# Estimates from a network trained on simulations for materials that may not exist (not calculations)

With ML-r2SCAN+rVV10 with HSE06 band edges, we obtain for cesium peroxide (011) (Immm) on a lanthanum indate (110) (Pnma) substrate a valence-band edge of the film above that of the substrate of 2.21 eV.
Calculations on boron arsenide (110) (F-43m) on a Sr4P2O(001) (I4/mmm) substrate with ML-r2SCAN+rVV10 with HSE06 band edges yield a valence-band edge of the film above that of the substrate of -0.15 eV.
With ML-r2SCAN+rVV10 with HSE06 band edges, we obtain for indium monoselenide (0001) (R3m) on a silicon(111) (Fd-3m) substrate, fit 4 a valence-band edge of the film above that of the substrate of 0.18 eV.
With ML-r2SCAN+rVV10 with HSE06 band edges, we obtain for Cmc21 BaZnF4(110) on I41/amd SrCu2O2(100) a valence-band edge of the film above that of the substrate of -3.59 eV.
Calculations on Pmmm KAuO2(001) on P2/c InNbO4(110) with ML-r2SCAN+rVV10 with HSE06 band edges yield a valence-band edge of the film above that of the substrate of 3.24 eV.
Calculations on InGaP2(001) (P-4m2) [zincblende (100)] on an OsAs2(001) (Pnnm) substrate, fit 2 with ML-r2SCAN+rVV10 with HSE06 band edges yield a valence-band edge of the film above that of the substrate of -0.26 eV.
With ML-r2SCAN+rVV10 with HSE06 band edges, we obtain for rhodium(III) sulfide (010) (Pbcn) on a calcium hexafluoroplatinate (01-12) (R-3) substrate a valence-band edge of the film above that of the substrate of 2.83 eV.
Calculations on dysprosium oxide (110) (Ia-3) on a Zr3GeO8(001) (I-42m) substrate with ML-r2SCAN+rVV10 with HSE06 band edges (remark: 4f levels left out) yield a valence-band edge of the film above that of the substrate of 0.49 eV.
With ML-r2SCAN+rVV10 with HSE06 band edges, we obtain for Amm2 BaTiO3(100) on F-43m CuBr(110) a valence-band edge of the film above that of the substrate of -1.92 eV.
Calculations on sodium chloride (100) (Fm-3m) on a CaPdF6(11-20) (R-3) substrate with ML-r2SCAN+rVV10 with HSE06 band edges yield a valence-band edge of the film above that of the substrate of 2.06 eV.
Calculations on P42/mnm GeO2(110) on P21 Te2O5(100) with ML-r2SCAN+rVV10 with HSE06 band edges yield a valence-band edge of the film above that of the substrate of 0.03 eV.
With ML-r2SCAN+rVV10 with HSE06 band edges, we obtain for gallium nitride (110) (F-43m) on a silver chloride (100) (Fm-3m) substrate a valence-band edge of the film above that of the substrate of 0.13 eV.
Calculations on SiGe(110) (F-43m) on a niobium iron antimonide (100) (F-43m) substrate with ML-r2SCAN+rVV10 with HSE06 band edges yield a valence-band edge of the film above that of the substrate of 0.70 eV.
Calculations on AlInP2(100) (P-4m2) [zincblende (110)] on a lanthanum fluoride selenide (0001) (P6_3/mmc) substrate with ML-r2SCAN+rVV10 with HSE06 band edges yield a valence-band edge of the film above that of the substrate of 0.66 eV.
With ML-r2SCAN+rVV10 with HSE06 band edges, we obtain for beryllium sulfide (110) (F-43m) on a lead sulfide (100) (Fm-3m) substrate a valence-band edge of the film above that of the substrate of -1.99 eV.
Calculations on lanthanum oxychloride (001) (P4/nmm) on a barium cerate (010) (Pnma) substrate with ML-r2SCAN+rVV10 with HSE06 band edges yield a valence-band edge of the film above that of the substrate of -2.85 eV.
With ML-r2SCAN+rVV10 with HSE06 band edges, we obtain for Fm-3m MgSe(100) on Ia-3 In2O3(110) a valence-band edge of the film above that of the substrate of 2.07 eV.
Calculations on tin telluride (100) (Fm-3m) on a barium selenide (100) (Fm-3m) substrate with ML-r2SCAN+rVV10 with HSE06 band edges yield a valence-band edge of the film above that of the substrate of 1.83 eV.
With ML-r2SCAN+rVV10 with HSE06 band edges, we obtain for I41/amd TiO2(101) on Pmn21 Ag3PS4(100) a valence-band edge of the film above that of the substrate of -2.26 eV.
Calculations on iridium triphosphide (100) (Im-3) on a cobalt chromite (100) (Fd-3m) substrate with ML-r2SCAN+rVV10 with HSE06 band edges yield a valence-band edge of the film above that of the substrate of 2.48 eV.
Calculations on NaTmS2(0001) (R-3m) on a lanthanum aluminate (0001) (R-3c) substrate with ML-r2SCAN+rVV10 with HSE06 band edges (remark: 4f levels left out) yield a valence-band edge of the film above that of the substrate of 2.15 eV.
With ML-r2SCAN+rVV10 with HSE06 band edges, we obtain for F-43m GaP(110) on P213 ZrOS(110) a valence-band edge of the film above that of the substrate of 1.61 eV.
With ML-r2SCAN+rVV10 with HSE06 band edges, we obtain for strontium germanate (10-1) (C2/c) on a lanthanum copper oxysulfide (001) (P4/nmm) substrate a valence-band edge of the film above that of the substrate of -3.58 eV.
With ML-r2SCAN+rVV10 with HSE06 band edges, we obtain for Cu2CdSiSe4(010) (Pmn2_1) on a barium stannate (100) (Pm-3m) substrate a valence-band edge of the film above that of the substrate of 1.37 eV.
Calculations on KSmS2(10-14) (R-3m) on an alumina(100) (C2/m) substrate with ML-r2SCAN+rVV10 with HSE06 band edges (remark: 4f levels left out) yield a valence-band edge of the film above that of the substrate of 2.22 eV.
With ML-r2SCAN+rVV10 with HSE06 band edges, we obtain for Cu2HgSiS4(010) (Pmn2_1) on a ScAlN2(010) (Pmc2_1) [wurtzite (10-10)] substrate, fit 2 a valence-band edge of the film above that of the substrate of 0.45 eV.
With ML-r2SCAN+rVV10 with HSE06 band edges, we obtain for P21/c ZrO2(11-1) on I-4 Cu2ZnSnS4(100) a valence-band edge of the film above that of the substrate of -2.49 eV.
Calculations on hafnium germanate (103) (I4_1/a) on a HZO(102) (P2_1) [ferroelectric hafnia (210)] substrate with ML-r2SCAN+rVV10 with HSE06 band edges yield a valence-band edge of the film above that of the substrate of -0.12 eV.
Calculations on lithium chloride (100) (Fm-3m) on a tin dioxide (100) (P4_2/mnm) substrate, fit 2 with ML-r2SCAN+rVV10 with HSE06 band edges yield a valence-band edge of the film above that of the substrate of 0.95 eV.
Calculations on arsenic pentoxide (100) (P2_12_12_1) on a sodium fluoride (100) (Fm-3m) substrate with ML-r2SCAN+rVV10 with HSE06 band edges yield a valence-band edge of the film above that of the substrate of -0.49 eV.
Calculations on lanthanum gallate (110) (Pnma) on a Cu2CdSiSe4(110) (Pmn2_1) substrate with ML-r2SCAN+rVV10 with HSE06 band edges yield a valence-band edge of the film above that of the substrate of -2.48 eV.
With ML-r2SCAN+rVV10 with HSE06 band edges, we obtain for P63mc CdSe(11-20) on Pm-3m BaZrO3(100) a valence-band edge of the film above that of the substrate of 1.63 eV.